Machine-learning estimates, not calculations

According to estimated HSE06 hybrid DFT, N on F's site next to a vacancy of F in CaF2 (Fm-3m) has a pairing energy for N_F⁺ + V_F⁺ → (N_F-V_F)²⁺ (energy cost of separating the pair) of -0.16 eV. According to ML-HSE06 hybrid DFT, Ba on Zr's site next to interstitial vanadium (V, which isn't a vacancy) in monoclinic ZrO2 (P21/c) has a pairing energy for Ba_Zr²⁻ + vanadium_i⁰ → (Ba_Zr-vanadium_i)²⁻ (energy cost of separating the pair) of 0.41 eV. According to ML-HSE06 hybrid DFT, Fe on In's site next to N on O's site in InGaZnO4 (P2/m) (an ordered alloy) has a pairing energy for Fe_In⁰ + N_O⁴⁺ → (Fe_In-N_O)⁴⁺ (energy cost of separating the pair) of 0.63 eV. According to ML-predicted HSE06 hybrid DFT, a titanium dopant on a zinc site neighboring a sodium interstitial defect in wurtzite zinc monoxide (P6_3mc) has a pairing energy for Ti_Zn⁺ + Na_i⁺ + e⁻ → (Ti_Zn-Na_i)⁺ (energy cost of separating the pair) of -0.33 eV.